Al5Au7 [No. 12] / ML-r2SCAN / predicted band gap 0.00 eV